These calculated values have been blurred a little, so none is exact

At the approximate HSE06 level, a complex of interstitial copper and a silicon substitutional on hafnium in m-hafnia shows a trap level Et − Ev (1+/0) of 4.05 eV.

According to approximate HSE06, a complex of a silicon substitutional on hafnium and a lanthanum substitutional on zirconium in monoclinic ordered Hf₀.₅Zr₀.₅O₂ (No. 7) (ordered mixed crystal) (remark: the host may rearrange around La_Zr–Si_Hf(+1); the host may rearrange around La_Zr–Si_Hf(+2)) has a trap level Et − Ev (2+/1+) of 0.52 eV.

At the approximate HSE06 level, a complex of a nitrogen substitutional on oxygen and a beryllium substitutional on gallium in beta-gallium(III) oxide (No. 12) shows an Eb for Be_Ga′ + N_O′ -> (Be_Ga–N_O)′′ (energy cost of separating the pair) of -0.99 eV.

At the approximate HSE06 level, a complex of substitutional platinum and substitutional aluminum in silicon shows a trap level Et − Ev (1+/0) of 0.41 eV.

According to approximate HSE06, Zr on Si's site next to interstitial Na in α-quartz SiO2 (P3221) (remark: the host may rearrange around Zr_Si–Na_i(-1)) has a trap level Et − Ev (1+/1-) of 6.42 eV.

According to approximate r²SCAN, vacancy-mediated gold diffusion on the molybdenum sublattice in molybdenum has an energy barrier for three-dimensional migration of 1.75 eV.

According to approximate HSE06, a complex of the germanium vacancy and a carbon substitutional on silicon in zinc blende Si₀.₅Ge₀.₅ (ordered mixed crystal) (remark: C_Si–v_Ge(-1) can rearrange into a lower defect; C_Si(0) can rearrange into a lower defect; v_Ge(-1) can rearrange into a lower defect) has an Eb for C_Si× + V_Ge′ -> (C_Si–V_Ge)′ (energy cost of separating the pair) of 0.25 eV.

At the approximate r²SCAN level, silicon interstitial migration in gallium phosphide (neutral charge state) shows an energy barrier for three-dimensional migration of 0.67 eV.

At the approximate HSE06 level, a complex of a silicon substitutional on zirconium and a calcium substitutional on zirconium in monoclinic zirconium dioxide (remark: the host may rearrange around Ca_Zr–Si_Zr(0); the host may rearrange around Ca_Zr(0)) shows an Eb for Ca_Zr× + Si_Zr× -> (Ca_Zr–Si_Zr)× (energy cost of separating the pair) of 1.29 eV.

At the approximate HSE06 level, a complex of a silicon substitutional on arsenic and an oxygen substitutional on arsenic in gallium arsenide shows an Eb for O_As• + Si_As′ -> (O_As–Si_As)× (energy cost of separating the pair) of 0.52 eV.

According to approximate HSE06, a complex of interstitial hydrogen and a tin substitutional on zinc in zinc oxide (remark: Sn_Zn–H_i(+3) is lower with its parts further apart) has an Eb for Sn_Zn•• + Hᵢ• -> (Sn_Zn–Hᵢ)••• (energy cost of separating the pair) of -0.86 eV.

According to approximate HSE06, Mg on Zn's site next to a vacancy of O in InGaZnO4 (P2/m) (an ordered alloy) has a trap depth Ec − Et (2+/0) of 0.82 eV.

According to approximate r²SCAN, gold interstitial migration in hexagonal boron nitride (1+ charge state) has a (0 0 1) in-plane migration barrier of 0.43 eV.

According to approximate HSE06, Hf on La's site next to N on O's site in hexagonal La2O3 (P-3m1) has an Eb for Hf_La• + N_O′ -> (Hf_La–N_O)× (energy cost of separating the pair) of 0.37 eV.

According to approximate r²SCAN, Ru migration by the interstitial mechanism in SrTiO3 (I4/mcm) (tetragonal, charge +4, unpaired electrons: 2) (remark: The search reached its limit of time before it had tried every likely hop, so a lower path is likelier than usual; The test that the top is a first-order saddle didn't settle) has an energy barrier for three-dimensional migration of 0.71 eV.

According to approximate r²SCAN, hydrogen interstitial migration in 4H-silicon carbide (1- charge state) has a (0 0 1) in-plane migration barrier of 2.37 eV.

According to approximate HSE06, a complex of a nitrogen interstitial and a nitrogen interstitial in aluminum nitride has a trap level Et − Ev (1+/0) of 3.12 eV.

According to approximate HSE06, a complex of a gallium interstitial and an aluminum substitutional on gallium in gallium nitride (remark: Al_Ga–Ga_i(+3) has rearranged away from the named sites) has an Eb for Al_Ga× + Gaᵢ••• -> (Al_Ga–Gaᵢ)••• (energy cost of separating the pair) of 0.95 eV.

According to approximate HSE06, an oxygen divacancy in zircon-type ZrSiO₄ has a trap level Et − Ev (4+/1+) of 3.82 eV.

At the approximate HSE06 level, Y on Al's site next to interstitial O in α-Al2O3 (R-3c) shows an Eb for Y_Al• + Oᵢ• -> (Y_Al–Oᵢ)•• (energy cost of separating the pair) of 0.54 eV.

According to approximate r²SCAN, vacancy-mediated indium diffusion on the iridium sublattice in iridium has an energy barrier for three-dimensional migration of 2.77 eV.

According to approximate HSE06, a complex of a lithium substitutional on zinc and an aluminum substitutional on zinc in zinc selenide has an Eb for neutral defects (energy cost of separating the pair) of 2.88 eV.

At the approximate HSE06 level, a complex of interstitial fluorine and substitutional antimony in germanium shows an Eb for Fermi level at the valence band maximum (energy cost of separating the pair) of 0.35 eV.

At the approximate HSE06 level, a complex of a fluorine substitutional on oxygen and a fluorine substitutional on oxygen in alpha-tin monoxide (No. 129) shows an Eb for F_O• + F_O• -> (F_O–F_O)•• (energy cost of separating the pair) of -0.25 eV.